Within ML-DFT (r2SCAN), Mn₂SiSe₄ olivine (at 300 K) is found to have a lattice thermal conductivity in 100 nm grains of 1.26 W/(m K).
Within ML-r²SCAN+rVV10, HgMg₇Te₈ in F4̄3m (at 300 K) is found to have a lattice thermal conductivity in 100 nm grains of 1.89 W/(m K).
TeO3 in Pnma (at 300 K) was studied in ML-DFT (r2SCAN), where its lattice thermal conductivity in 100 nm grains equals 20.3 W/(m K).
Ba₂Sr₃Sn₂GeO₉ in Pnma (at 300 K) was studied in ML-r²SCAN+U, where its lattice thermal conductivity in 100 nm grains equals 1.27 W/(m K).
ZnCoO₂ in R3̄m (at 300 K) was studied in ML-r²SCAN+U, where its lattice thermal conductivity in 100 nm grains equals 8.0 W/(m K).
Ca₃Y₃AgS₈ in R3̄m (at 300 K) was studied in ML-DFT (r2SCAN), where its lattice thermal conductivity in 100 nm grains equals 1.59 W/(m K).
CaEuTi₂O₆ in P4₂mc (at 300 K) was studied in ML-r²SCAN+U, where its lattice thermal conductivity in 100 nm grains equals 3.02 W/(m K).
Li4FeTe3 in P-1 (at 300 K) was studied in ML-r²SCAN+U+rVV10, where its lattice thermal conductivity in 100 nm grains equals 1.04 W/(m K).